{"compound": "In0.0625Ga0.9375As0.125Sb0.875/Zn0.25Mg0.75Se on GaAs(110)", "method": "ML-HSE06+SOC", "remark": "this method failed a lab check", "conduction band offset Ec(second layer) − Ec(first layer) [eV]": 0.3}
{"compound": "In0.9375Ga0.0625As/In0.1875Al0.0625Ga0.75Sb heterostructure, pseudomorphic on InAs0.625P0.375(001)", "method": "ML-HSE06+SOC", "remark": "this method failed a lab check", "conduction band offset Ec(second layer) − Ec(first layer) [eV]": 1.0}
{"compound": "Mg0.3125Zn0.6875O/In0.25Al0.1875Ga0.5625N heterostructure, pseudomorphic on ZnO(10−10)", "method": "ML-HSE06+SOC", "remark": "this method failed a lab check", "conduction band offset Ec(second layer) − Ec(first layer) [eV]": -0.5}
{"compound": "In0.5Al0.5P/In0.5Ga0.5As on InP(001)", "method": "ML-HSE06+SOC", "remark": "this method failed a lab check", "conduction band offset Ec(second layer) − Ec(first layer) [eV]": -0.6}
{"compound": "In0.125Al0.875N/Al0.6875Ga0.3125N heterostructure, pseudomorphic on GaN(0001)", "method": "ML-HSE06+SOC", "remark": "this method failed a lab check", "conduction band offset Ec(second layer) − Ec(first layer) [eV]": 0.2}
{"compound": "In0.5625Al0.0625Ga0.375As/AlAs0.25Sb0.75 heterostructure, pseudomorphic on InP(001)", "method": "ML-HSE06+SOC", "remark": "this method failed a lab check", "conduction band offset Ec(second layer) − Ec(first layer) [eV]": 0.9}
{"compound": "In0.9375Ga0.0625Sb/Al0.4375Ga0.5625Sb heterostructure, pseudomorphic on InAs0.75Sb0.25(001)", "method": "ML-HSE06+SOC", "remark": "this method failed a lab check", "conduction band offset Ec(second layer) − Ec(first layer) [eV]": 0.5}
{"compound": "Hg0.4375Mg0.5625Te/Hg0.5625Mg0.4375Te heterostructure, pseudomorphic on CdTe(001)", "method": "ML-HSE06+SOC", "remark": "this method failed a lab check", "conduction band offset Ec(second layer) − Ec(first layer) [eV]": -0.2}
{"compound": "In0.3125Ga0.6875As/In0.125Al0.875As0.3125Sb0.6875 heterostructure, pseudomorphic on In0.25Al0.75As(001)", "method": "ML-HSE06+SOC", "remark": "this method failed a lab check", "conduction band offset Ec(second layer) − Ec(first layer) [eV]": 0.6}
{"compound": "In0.8125Al0.125Ga0.0625Sb/In0.1875Al0.0625Ga0.75As0.125Sb0.875 on GaAs0.375Sb0.625(001)", "method": "ML-HSE06+SOC", "remark": "this method failed a lab check", "conduction band offset Ec(second layer) − Ec(first layer) [eV]": 0.1}
{"compound": "GaAs0.75Sb0.25/In0.375Ga0.625P heterostructure, pseudomorphic on GaAs(110)", "method": "ML-HSE06+SOC", "remark": "this method failed a lab check", "conduction band offset Ec(second layer) − Ec(first layer) [eV]": 0.1}
{"compound": "In0.6875Ga0.3125As/In0.375Al0.625As0.875Sb0.125 heterostructure, pseudomorphic on InAs0.4375P0.5625(001)", "method": "ML-HSE06+SOC", "remark": "this method failed a lab check", "conduction band offset Ec(second layer) − Ec(first layer) [eV]": 0.8}
{"compound": "Si0.28125Ge0.71875/Si0.9375Sn0.0625 heterostructure, pseudomorphic on Si0.75Ge0.25(001)", "method": "ML-HSE06+SOC", "remark": "this method failed a lab check", "conduction band offset Ec(second layer) − Ec(first layer) [eV]": -0.3}
{"compound": "AlAs0.3125P0.5625Sb0.125/AlP on Ge(001)", "method": "ML-HSE06+SOC", "remark": "this method failed a lab check", "conduction band offset Ec(second layer) − Ec(first layer) [eV]": -0.2}
{"compound": "Si0.96875Sn0.03125/Si0.40625Ge0.59375 heterostructure, pseudomorphic on Si0.375Ge0.625(001)", "method": "ML-HSE06+SOC", "remark": "this method failed a lab check", "conduction band offset Ec(second layer) − Ec(first layer) [eV]": 0.5}
{"compound": "Si0.125Al0.875/Ge heterostructure, pseudomorphic on Si0.5Ge0.5(001)", "method": "ML-HSE06+SOC", "remark": "this method failed a lab check", "conduction band offset Ec(second layer) − Ec(first layer) [eV]": 0.4}
{"compound": "Al0.6875Ga0.3125As0.3125Sb0.6875/Hg0.3125Zn0.6875Te heterostructure, pseudomorphic on AlSb(001)", "method": "ML-HSE06+SOC", "remark": "this method failed a lab check", "conduction band offset Ec(second layer) − Ec(first layer) [eV]": -0.3}
{"compound": "Hg0.1875Zn0.3125Mg0.5S/Al0.25Ga0.75As0.8125P0.1875 heterostructure, pseudomorphic on GaP0.875Sb0.125(001)", "method": "ML-HSE06+SOC", "remark": "this method failed a lab check", "conduction band offset Ec(second layer) − Ec(first layer) [eV]": 0.5}
{"compound": "Al0.3125Ga0.6875As0.5P0.5/In0.25Al0.125Ga0.625P heterostructure, pseudomorphic on In0.5Ga0.5As(110)", "method": "ML-HSE06+SOC", "remark": "this method failed a lab check", "conduction band offset Ec(second layer) − Ec(first layer) [eV]": 0.0}
{"compound": "Si0.90625Sn0.09375/Al0.3125Ga0.6875As0.75Sb0.25 on Ge(001)", "method": "ML-HSE06+SOC", "remark": "this method failed a lab check", "conduction band offset Ec(second layer) − Ec(first layer) [eV]": 0.7}
{"compound": "CdS/Al0.3125Ga0.6875As heterostructure, pseudomorphic on GaAs(001)", "method": "ML-HSE06+SOC", "remark": "this method failed a lab check", "conduction band offset Ec(second layer) − Ec(first layer) [eV]": 0.9}
{"compound": "In0.5Ga0.5As/Al0.125Ga0.875As heterostructure, pseudomorphic on Al0.375Ga0.625Sb(001)", "method": "ML-HSE06+SOC", "remark": "this method failed a lab check", "conduction band offset Ec(second layer) − Ec(first layer) [eV]": 0.2}
{"compound": "GaAs0.625P0.375/GaAs0.8125Sb0.1875 on GaP(110)", "method": "ML-HSE06+SOC", "remark": "this method failed a lab check", "conduction band offset Ec(second layer) − Ec(first layer) [eV]": -0.3}
{"compound": "InAs/MgSe heterostructure, pseudomorphic on In0.625Al0.375As(001)", "method": "ML-HSE06+SOC", "remark": "this method failed a lab check", "conduction band offset Ec(second layer) − Ec(first layer) [eV]": 1.2}